Machine-learning estimates for real and hypothetical materials

Q: What does ML-r2SCAN+rVV10 give for a Cu(111)/Ca2Si(100) stack (remark: this method failed a lab check)?
A: The work per unit area to separate the interface into two free surfaces is 1.53 J/m^2.

Task: estimate the ML-r2SCAN+rVV10 result for a NbSe2(0001)/Si(111) stack (remark: this method failed a lab check).
Answer: work per unit area to separate the interface into two free surfaces 1.40 J/m^2

Task: estimate the ML-r2SCAN+rVV10 result for a Li2CN2(101)/trigonal Si3N4(10-10) stack (remark: this method failed a lab check).
Answer: work per unit area to separate the interface into two free surfaces 1.89 J/m^2

Task: estimate the ML-r2SCAN+rVV10 result for a SrZnF4(101)/K3AuO(110) stack (remark: this method failed a lab check).
Answer: work per unit area to separate the interface into two free surfaces 1.35 J/m^2

Q: What does ML-r2SCAN+rVV10 give for Fm-3m LaTe(100) on Amm2 La4O4Se3(100) (remark: this method failed a lab check)?
A: The work per unit area to separate the interface into two free surfaces is 1.20 J/m^2.

Task: estimate the ML-r2SCAN+rVV10 result for an AlF3(10-14)/Cu2ZnGeS4(110) stack (remark: this method failed a lab check).
Answer: work per unit area to separate the interface into two free surfaces 0.58 J/m^2

Q: What does ML-r2SCAN+rVV10 give for a ScPd3(111)/Mg2Si(110) stack, fit 2 (remark: this method failed a lab check)?
A: The work per unit area to separate the interface into two free surfaces is 2.64 J/m^2.

Task: estimate the ML-r2SCAN+rVV10 result for a W2C(101)/ZnRuN2(010) [Pna2_1] stack (remark: this method failed a lab check).
Answer: work per unit area to separate the interface into two free surfaces 4.16 J/m^2

Task: estimate the ML-r2SCAN+rVV10 result for a Sn(100)/DyH2(111) stack (remark: this method failed a lab check).
Answer: work per unit area to separate the interface into two free surfaces 1.38 J/m^2

Q: What does ML-r2SCAN+rVV10 give for a Ca2Si(100)/BaMg2Bi2(10-11) stack, fit 3 (remark: this method failed a lab check)?
A: The work per unit area to separate the interface into two free surfaces is 0.95 J/m^2.

Q: What does ML-r2SCAN+rVV10 give for I41/amd WB(112) on Fm-3m TaN(100) (remark: this method failed a lab check)?
A: The work per unit area to separate the interface into two free surfaces is 3.64 J/m^2.

Q: What does ML-r2SCAN+rVV10 give for a CuRhO2(11-20)/MgAl2Se4(0001) stack (remark: this method failed a lab check)?
A: The work per unit area to separate the interface into two free surfaces is 0.58 J/m^2.

Q: What does ML-r2SCAN+rVV10 give for a Co2FeAl(110)/BiFeO3(11-20) stack (remark: this method failed a lab check)?
A: The work per unit area to separate the interface into two free surfaces is 2.30 J/m^2.

Q: What does ML-r2SCAN+rVV10 give for P63mc GaN(10-10) on Fm-3m ErSb(100) (remark: this method failed a lab check)?
A: The work per unit area to separate the interface into two free surfaces is 1.28 J/m^2.

Task: estimate the ML-r2SCAN+rVV10 result for a MoP(0001)/RuSi(100) stack (remark: this method failed a lab check).
Answer: work per unit area to separate the interface into two free surfaces 4.94 J/m^2

Q: What does ML-r2SCAN+rVV10 give for a Te2O5(001)/Mg3Sb2(10-11) stack (remark: this method failed a lab check)?
A: The work per unit area to separate the interface into two free surfaces is 1.29 J/m^2.